a-SiO2–La2O3–Y2O3 (62.1 mol% SiO2, 25.5 mol% La2O3, 12.4 mol% Y2O3); ML-DFT-r2SCAN (remark: a learned potential made the glass); ΔE_form -3.42 eV atom⁻¹
cubic Rb2TeCl6 (111) covered by hexagonal InGaO3 (0001); ML-r2SCAN+rVV10 with HSE06 band edges; valence band discontinuity ΔE_v (positive if higher in InGaO3) -0.98 eV
SiC (P63mc, No. 186), As dopant on a Si site; an ML model of the study of a defect (r2SCAN, against HSE06's band edges) (remark: further charges may be stable); formation energy of the defect with the Fermi level at mid-gap, under growth conditions that favour it 1.60 eV
Fm-3m VN(100) on P63/mmc AgAlO2(10-10); ML-r2SCAN+rVV10 with HSE06 band edges (remark: this method failed a lab check); electron Schottky barrier 0.44 eV
ScZn3 (Pm-3m), (110) surface; ML-DFT-r2SCAN; meta-GGA (r2SCAN) adsorption energy for *S -2.65 eV
cubic Au (111)/orthorhombic SrCO3 (100) interface; ML-r2SCAN+rVV10 with HSE06 band edges (remark: this method failed a lab check); electron Schottky barrier 3.78 eV
NdNi2As2 (P4/nmm, No. 129); ML-DFT-r2SCAN; resistivity ρ at 300 K 32.5 uOhm cm
NaHS3 (P21, No. 4), S antisite on the Na site; ML-r2SCAN+rVV10 with HSE06 band edges (remark: further charges may be stable); donor level (+/0) above E_v 0.90 eV
Na2O2 (P-62m), Cl on O's site; ML-DFT-HSE06 (remark: further charges may be stable); acceptor level (0/-) above E_v 1.77 eV
monolayer SnS2 supported on TaSe2; ML-r2SCAN+rVV10; rigid work of separation 0.24 J/m^2
interface of AlxGa1−xN (x = 0.375) with InN on GaN(0001); ML-HSE06 + SOC (remark: this method failed a lab check); conduction band discontinuity ΔE_c (positive if higher in InN) -1.58 eV
interface of LaScO3 with NaSbO3 on SrTiO3(001); an ML model of a dielectric-dependent hybrid + SOC (remark: this method failed a lab check); valence band discontinuity ΔE_v (positive if higher in LaScO3) 0.84 eV
amorphous Si60Mg24Sc16 oxide; ML-DFT-r2SCAN (remark: a learned potential made the glass); ΔE_form -3.03 eV atom⁻¹
a-HfO2–La2O3–SiO2 (69.8 mol% HfO2, 16.3 mol% La2O3, 14 mol% SiO2); ML-r2SCAN+rVV10 (remark: a learned potential made the glass); per-atom formation energy -3.67 eV atom⁻¹
H23C22N3O6 (P31, No. 144), nitrogen–carbon anti-site defect pair, charge: 0; ML-DFT-r2SCAN; formation energy of a pair of neighbouring anti-site defects 0.13 eV
Zr5Ga5Re2Mo3N10 (P-6m2); ML-DFT-r2SCAN; compression modulus 234 GPa